{"formula": "ordered MgS0.25Se0.75", "sg": "R3m, #160", "xc": "ML-r2SCAN and r2SCAN+rVV10", "ion-clamped dielectric constant": 4.12}
{"formula": "potassium bisulfate (KHSO4)", "sg": "P2_1/c, #14", "xc": "ML-HSE06 hybrid DFT", "ion-clamped dielectric constant": 2.13}
{"formula": "barium calcium zirconium oxide (BaCa3Zr4O12)", "sg": "P4/mmm, #123", "xc": "ML-r2SCAN meta-GGA", "r2SCAN electronic dielectric constant": 4.28}
{"formula": "Nb5Na3K2Ge5O25", "sg": "R3, #146", "xc": "ML-HSE06 hybrid DFT", "ion-clamped dielectric constant": 3.57}
{"formula": "CaBa2O2Se", "sg": "R3m, #160", "xc": "ML-r2SCAN meta-GGA", "r2SCAN electronic dielectric constant": 4.38}
{"formula": "AuAsO4", "sg": "C2/c, #15", "xc": "ML-HSE06 hybrid DFT", "ion-clamped dielectric constant": 3.53}
{"formula": "lanthanum titanium vanadium nitride (LaTiVN4)", "sg": "Pna2_1, #33", "xc": "ML-HSE06 hybrid DFT", "ion-clamped dielectric constant": 7.52}
{"formula": "NiCa2Te4O10Cl2", "sg": "P-1, #2", "xc": "ML-HSE06 hybrid DFT", "ion-clamped dielectric constant": 3.74}
{"formula": "strontium hafnium oxide (Sr3Hf2O7)", "sg": "Cmcm, #63", "xc": "ML-r2SCAN meta-GGA", "r2SCAN electronic dielectric constant": 3.88}
{"formula": "magnesium zinc fluoride (MgZn2F6)", "sg": "P-31m, #162", "xc": "ML-r2SCAN meta-GGA", "r2SCAN electronic dielectric constant": 2.26}
{"formula": "CrCa2PO6", "sg": "P2_1/c, #14", "xc": "ML-HSE06 hybrid DFT", "ion-clamped dielectric constant": 3.88}
{"formula": "Ag2CdSiTe2Se2", "sg": "C2", "xc": "ML-r2SCAN meta-GGA", "r2SCAN electronic dielectric constant": 8.3}
{"formula": "LiRbP2O6", "sg": "Fdd2, #43", "xc": "ML-HSE06 hybrid DFT", "ion-clamped dielectric constant": 2.22}
{"formula": "rubidium hafnium silver sulfide (RbHf3Ag7S10)", "sg": "R3m, #160", "xc": "ML-r2SCAN meta-GGA", "ion-clamped dielectric constant": 6.71}
{"formula": "Ga4Cu3PS6", "sg": "P-3, #147", "xc": "ML-r2SCAN meta-GGA", "ion-clamped dielectric constant": 7.90}
{"formula": "AgPbSbS3", "sg": "P21/c", "xc": "ML-HSE06, on the structure from r2SCAN+rVV10", "high-frequency dielectric constant (HSE06)": 9.6}
{"formula": "Fe3O7V", "sg": "R3m, #160", "xc": "ML-HSE06 hybrid DFT", "ion-clamped dielectric constant": 4.73}
{"formula": "sodium gallium arsenide (Na3GaAs2)", "sg": "Ibam, #72", "xc": "ML-r2SCAN and r2SCAN+rVV10", "ion-clamped dielectric constant": 7.64}
{"formula": "ZnAg2SiTe3S", "sg": "Cm, #8", "xc": "ML-r2SCAN meta-GGA", "r2SCAN electronic dielectric constant": 8.6}
{"formula": "UBi3O6Cl3", "sg": "P6_3/m, #176", "xc": "ML-HSE06 hybrid DFT", "ion-clamped dielectric constant": 5.14}
{"formula": "copper indium titanium oxide (CuIn2TiO6)", "sg": "R3, #146", "xc": "ML-HSE06 hybrid DFT", "ion-clamped dielectric constant": 4.76}
{"formula": "GaRaBaKO6", "sg": "P2_1, #4", "xc": "ML-PBE0", "ion-clamped dielectric constant": 3.07}
{"formula": "Zn6Zr2MgGe2N10", "sg": "P3m1, #156", "xc": "ML-r2SCANh", "ion-clamped dielectric constant": 6.38}
{"formula": "cerium hafnium oxide (CeHfO4)", "sg": "Cmmm, #65", "xc": "ML-r2SCAN meta-GGA", "r2SCAN electronic dielectric constant": 5.34}